Surrogate-model predictions

{"compound": "C", "space_group": "Fd-3m", "system": "B on C's site next to K on C's site", "method": "estimated hybrid DFT (HSE06)", "Eb for (B_C–K_C)•• from B_C′ + K_C•• + h⁺ (> 0 is attractive) [eV]": 3.83}
{"compound": "ordered zinc-blende InGaAs₂", "system": "ruthenium hopping between interstitial positions, +2 charge state", "method": "ML-hybrid DFT (HSE06)", "migration barrier [eV]": 0.95}
{"compound": "2H-MoS2", "space_group": "P63/mmc", "system": "F on S's site next to Y on Mo's site", "method": "ML-hybrid DFT (HSE06)", "Eb for (F_S–Y_Mo)′ from F_S× + Y_Mo′ (> 0 is attractive) [eV]": 1.74}
{"compound": "rhombohedral LaAlO₃", "system": "sulfur hopping between interstitial positions, +2 charge state", "method": "estimated hybrid DFT (HSE06)", "migration barrier [eV]": 1.98}
{"compound": "ZrSiO4", "space_group": "I41/amd", "system": "N on O's site next to Ta on Zr's site", "method": "surrogate hybrid DFT (HSE06)", "remark": "shallow levels aren't counted", "(5+/2+) CTL above the VBM [eV]": 0.72}
{"compound": "wurtzite AlN", "space_group": "P63mc", "system": "Mg on Al's site next to N on Al's site", "method": "ML-predicted hybrid DFT (HSE06)", "Eb for p-type limit, EF = Ev (> 0 is attractive) [eV]": 0.84}
{"compound": "α-quartz SiO₂", "space_group": "P3₂21", "system": "pair made of interstitial vanadium and silicon-site scandium", "method": "surrogate hybrid DFT (HSE06)", "Eb for (Sc_Si–vanadiumᵢ)′ from Sc_Si′ + vanadiumᵢ× (> 0 is attractive) [eV]": 0.63}
{"compound": "zinc-blende GaAs", "space_group": "F-43m", "system": "Mnᵢ-Te_As complex", "method": "estimated hybrid DFT (HSE06)", "Eb for (Te_As–Mnᵢ)× from Te_As• + Mnᵢ× + e⁻ (> 0 is attractive) [eV]": 0.08}